C on the As site (C_As) in K3Al2As3 (space group P21/m) (defect formation energy minimized over growth conditions) was studied in ML-r²SCAN+rVV10 with HSE06 band edges (remark: further charges may be stable), where its formation energy with Fermi level in mid gap equals 1.30 eV.